Rough figures, taken from calculations and perturbed at random.

Result for interstitial hydrogen at the interface of silicon grown on (001)-oriented Si0.75Ge0.25 (at a coverage of 0.83 × 10¹⁴ atoms cm⁻²) (remark: the alloy is an ordered stand-in), approximate r2SCAN level, segregation energy (from the interior of Si): about 0.02 eV.
Within approximate dielectric-dependent hybrid + spin-orbit coupling, the hole barrier from the first layer into the second for β-AlIn0.25Ga0.75O3/β-Al0.25Ga1.75O3 on β-AlIn0.25Ga0.75O3(010) (remark: this method failed a lab check: barrier for holes) comes to about -0.07 eV.
Q: What is the approximate r2SCAN+rVV10 work of separation for Li-terminated LiAlO2 (101) with a CuPd (110) overlayer (remark: this method failed a lab check: a work of adhesion's change between two substrates)? A: about 0.9 J/m².
If approximate r2SCAN is used for Ti on Hf's site next to a vacancy of O in monoclinic HfO2 (P21/c), the resulting binding energy (positive if they attract) (Ti_Hf(-1) + v_O(+1) → Ti_Hf–v_O(0)) is about 0.9 eV.
For substitutional Mg on Ge or Si sites at the Si0.75Ge0.25/Si(001) interface (at a coverage of 0.84 × 10¹⁴ atoms cm⁻²) (remark: the alloy is an ordered stand-in), approximate r2SCAN gives the segregation energy (from the interior of Si0.75Ge0.25) as about 0.02 eV.
Entry for Ga migration by the vacancy mechanism in Rh (Fm-3m, fcc, on Rh's site, paired with a vacancy of Rh): approximate r2SCAN activation energy of diffusion = about 3.40 eV.
